crystal	space group	system	theory	remark	result
amorphous gallium-germanium-arsenic-selenium (16 at.% Ga, 9 at.% Ge, 8 at.% As and 67 at.% Se)	-	-	ML-r2SCAN+D3	a learned potential made the glass	estimated energy gap excluding band tails 1.59 eV
MgHf<sub>2</sub>O<sub>5</sub>	Cmcm	Cl<sub>O</sub>	ML-hybrid DFT (HSE06)	further charges may be stable	E(+/0) - E<sub>VBM</sub> 5.39 eV
NaLi<sub>17</sub>VSb<sub>5</sub>S<sub>24</sub>	P1	-	ML-r2SCAN+rVV10	-	modulus of rigidity 10.9 GPa
Ag4SeS	Imma	neutral S vacancy, S-rich	ML-DFT (r2SCAN)	-	formation energy E<sub>f</sub> 1.57 eV